Machine-learning estimates, not calculations

compound  symmetry  system  functional  remark  result
silicon  -  Li interstitial beside a P_Si substitution  surrogate HSE06  shallow levels aren't counted  position of the +2/0 level above the VBM 0.87 eV
β-Ga2O3  -  Mg_Ga substitution paired with a rhenium atom occupying a gallium site  surrogate HSE06  shallow levels aren't counted  transition level above valence band (+3/+2) 1.2 eV
monoclinic HfO2  P21/c  vacant Hf site next to the La-on-Hf substitution  ML-estimated HSE06  shallow levels aren't counted  transition level above valence band (-3/-5) 2.56 eV
bixbyite In2O3  -  N_O substitution next to a manganese atom at an interstitial site  surrogate HSE06  shallow levels aren't counted  E(+1/0) − E_VBM 2.48 eV
rock-salt MgO  -  Ti on Mg's site next to interstitial K  ML-estimated HSE06  shallow levels aren't counted  thermodynamic charge transition level (+3/+2) from the valence band 2.65 eV
Hf0.5Zr0.5O2 in hafnia's polar orthorhombic form, with Hf and Zr in alternate (001) planes  -  Be_Zr substitution paired with a Ge_Zr substitution  estimated HSE06  shallow levels aren't counted  transition level for 0/-2 relative to the VBM 1.47 eV
wurtzite ZnO  P63mc  complex of lithium substituting for zinc and a F_i interstitial  ML-estimated HSE06  shallow levels aren't counted  transition level above valence band (-1/-2) 1.53 eV
beta-Si3N4  P63/m  carbon atom occupying a nitrogen site next to indium in place of one silicon atom  estimated HSE06  shallow levels aren't counted  transition level above valence band (0/-1) 2.14 eV
4H-SiC  -  1NN complex of a single F interstitial with the N_i defect  estimated HSE06  shallow levels aren't counted  position of the +2/+1 level above the VBM 0.85 eV
low quartz (SiO2)  -  Na occupying one Si site and an extra F atom between lattice sites on neighbouring sites  ML-predicted HSE06  shallow levels aren't counted  location of ε(-3/-4) above the valence band edge 4.9 eV
alpha-Al2O3  -  complex of Sb replacing an Al atom and a N_i interstitial  estimated HSE06  shallow levels aren't counted  transition level above valence band (+2/+1) 2.16 eV
α-GaN  -  Re_Ga-Sc_Ga pair  surrogate HSE06  shallow levels aren't counted  location of ε(+1/0) above the valence band edge 2.5 eV
hexagonal La2O3  -  N on O's site next to interstitial Be  surrogate HSE06  shallow levels aren't counted  transition level above valence band (+4/+1) 1.56 eV
hafnon, HfSiO4  -  vacant O site beside As at an O site  estimated HSE06  shallow levels aren't counted  transition level above valence band (-1/-3) 6.48 eV
wurtzite AlN  -  nearest-neighbor pair of Sn at an Al site and As on the Al site  ML-estimated HSE06  shallow levels aren't counted  +3/+1 level relative to the VBM 2.51 eV
diamond-cubic Ge  -  1NN complex of an interstitial Ni atom with one C atom in an interstitial position  ML-predicted HSE06  shallow levels aren't counted  transition level for +1/0 relative to the VBM 0.01 eV